Surrogate-model predictions for real and hypothetical materials.

ML-r2SCAN+rVV10 run on Ir(111) on B-ended W2B(001) (CuAl2 structure) (remark: this method failed a lab check) finished: reversible work per unit area to separate the interface into two free surfaces = 4.94 J m-2
ML-r2SCAN+U run on triclinic Co3Zn3Ca5S14O2 (P-1) finished: B0 = 55 GPa
ML-r2SCAN+U run on monoclinic WSn2Ra3O9 (C2/m) (remark: without LO-TO splitting) finished: top zone-centre optical mode = 760 cm^-1
ML-HSEsol run on orthorhombic La2S5 (Immm) finished: estimated band gap Eg = 1.91 eV
ML-r²SCAN run on monoclinic AlZn2SbO6 (P2_1) finished: optical dielectric constant = 3.92
ML-r²SCAN run on tetragonal Ni4SrSb2 (I4/mcm) finished: estimated band gap Eg = 0.00 eV
ML-r²SCAN run on orthorhombic Ca2Al2O5 (dicalcium aluminate) (Fmmm) finished: hole effective mass = 1.23 m_e
ML-r²SCAN run on monoclinic PdTbRbO3 (C2/m), neutral oxygen vacancy, O-rich growth conditions finished: defect formation enthalpy ΔHf = 2.95 eV
ML-r²SCAN run on cubic WRbCs2F6 (Fm-3m) finished: estimated band gap Eg = 2.14 eV
ML-r²SCAN run on tetragonal CrGa4V4 (I4/mmm) finished: modulus of rigidity = 73 GPa
ML-r²SCAN run on CoTaB glass (atomic ratio Co:Ta:B = 63:28:9) (remark: a learned potential made the glass; the modulus is about 15% above a fully relaxed glass's) finished: modulus of elasticity = 177 GPa
ML-r²SCAN run on monoclinic Mn2Ca3Li4N6(001) surface (P2_1) finished: surface energy γ = 0.91 J m-2
ML-r²SCAN run on InAlP2(110) covered by Mo3Os finished: interface energy = 1.13 J m-2
ML-r²SCAN run on rhombohedral CrGeTe3 (chromium germanium telluride) (R-3), (10-14) surface plane finished: valence band maximum below the vacuum level = 5.19 eV
ML-r²SCAN run on Ge(111) covered by Ag3In finished: interface energy = 0.57 J m-2
ML-r²SCAN run on La3Cu7SiPd3 (I-42m) finished: unscreened plasma frequency = 2.75 eV
ML-r²SCAN run on Ba3Rh on amorphous Al2O3 with 7 O/nm² between them (remark: a learned potential made the glass; this method failed a lab check) finished: gate electrode EWF = 3.27 eV
ML-r2SCAN+rVV10 with HSE06 band edges run on GaPSe3S (P1), S vacancy, in the growth that favours it most (remark: further charges may be stable) finished: formation energy for EF in the middle of the band gap = 1.25 eV
ML-HSE run on triclinic GeAs4SiO13B2 (P1) (remark: without LO-TO splitting) finished: top zone-centre optical mode = 1418 cm^-1
ML-r2SCAN+rVV10 with HSE06 band edges run on NbSe2/HfS2 monolayer contact (remark: this method failed a lab check) finished: Schottky barrier to the conduction band = 0.83 eV
ML-r²SCAN run on orthorhombic Cu4Zn6Ba15O25 (Aem2) finished: estimated band gap Eg = 1.18 eV
ML-r2SCAN+rVV10 run on monoclinic TcLiH2Cl8 (C2) finished: estimated band gap Eg = 0.15 eV
ML-r²SCAN run on GaP(001) covered by ScPt3 finished: interface energy = 0.50 J m-2
ML-r²SCAN run on monoclinic Ag2BO2F (C2/m) finished: electron band mass = 0.67 m_e
ML-r²SCAN run on trigonal Mo3Ga3Nb7Ti3C5 (P-3m1) finished: modulus of rigidity = 116 GPa
ML-r2SCAN+rVV10 run on Au(001) bonded to Al-ended AlB2(0001) (remark: this method failed a lab check) finished: reversible work per unit area to separate the interface into two free surfaces = 2.77 J m-2
ML-r2SCAN with HSE06 band edges run on c-BN(110) covered by NiZn (remark: this method failed a lab check) finished: Schottky barrier to the conduction band = 2.68 eV
ML-r²SCAN run on monoclinic Ni2BaSb2 (P2/m), one antimony and one nickel atom with their lattice sites swapped, charge: 0 finished: formation energy of a pair of neighbouring anti-site defects = 2.44 eV
ML-HSE run on rhombohedral BiRb3O4 (R3c) finished: optical dielectric constant = 2.79
ML-r²SCAN run on monoclinic ZnPt4Mn (C2/m) finished: modulus of rigidity = 72 GPa
ML-r2SCAN+rVV10 run on amorphous Hf–Si–W–O (16.9 at.% Hf, 8.1 at.% Si, 6.2 at.% W and 68.8 at.% O) (remark: a learned potential made the glass) finished: mass density = 6.45 g/cm³
ML-r²SCAN run on orthorhombic HfCo2Ge(021) surface (Pnma) finished: work function φ = 4.06 eV